Rough figures, taken from calculations and perturbed at random

compound; symmetry; case; theory; remark; result
theta-Al2O3; C2/m; N on O's site next to N on O's site; approximate HSE; -; pair binding energy (isolated defects minus complex) for N_{O}[0] + N_{O}[0] -> (N_{O}-N_{O})[0] 2.47 eV
monoclinic HfO2; P21/c; Nb on Hf's site next to S on O's site; approximate HSE; "Nb_Hf–S_O(+7) may not be converged; the host may rearrange around S_O(+6); S_O(+6) may not be converged; a level of Nb_Hf–S_O may be missing"; pair binding energy (isolated defects minus complex) for Nb_{Hf}[+] + S_{O}[6+] -> (Nb_{Hf}-S_{O})[7+] -1.02 eV